Machine-learning estimates, not calculations

LaZn(110) on LiC(101) / surrogate r2SCAN+rVV10 (remark: this method failed a lab check: work of separation) / ideal work of separation (W_sep) 1.1 J m⁻²
TiAl₃(101) on ScRh₃(111) / surrogate r2SCAN+rVV10 / ideal work of separation (W_sep) 4.2 J m⁻²
ZrGe₂(010) on NiSi(001) / surrogate r2SCAN+rVV10 / ideal work of separation (W_sep) 2.8 J m⁻²
NbP(101) on Cu₂GeTe₃(010) / surrogate r2SCAN+rVV10 / ideal work of separation (W_sep) 1.9 J m⁻²
Ni(001) on YPO4(100) (zircon structure) / surrogate r2SCAN+rVV10 (remark: this method failed a lab check: a work of adhesion's change between two substrates) / separation work 1 J m⁻²
Ni₃S₂(101̄1) on In(001) / surrogate r2SCAN+rVV10 / ideal work of separation (W_sep) 1.3 J m⁻²
CaCl₂(010) on SrS(100) / surrogate r2SCAN+rVV10 / ideal work of separation (W_sep) 0.6 J m⁻²
Cmce CoGe2(111) on Pm-3m MgPd(111) / surrogate r2SCAN+rVV10 / ideal work of separation (W_sep) 2.4 J m⁻²
Nb(110) on SrRuO₃(010) / surrogate r2SCAN+rVV10 / ideal work of separation (W_sep) 5.4 J m⁻²
YAg(111) on Pd(111) / surrogate r2SCAN+rVV10 / ideal work of separation (W_sep) 3.9 J m⁻²
Mo₂B(101) on LuRh₂(111) / surrogate r2SCAN+rVV10 / ideal work of separation (W_sep) 4.6 J m⁻²
Mo₂B(101) (CuAl2 structure) with a W(110) overlayer / surrogate r2SCAN+rVV10 (remark: this method has passed no lab check, and failed one on pairs that react) / separation work 5.3 J m⁻²